Estimates for ideal, clean interfaces

[estimated r2SCAN+rVV10] Nb₅Te₄ (100)/PdS (110) interface (remark: this method failed a lab check: work of separation): work of separation (WoS) = 0.76 J m-2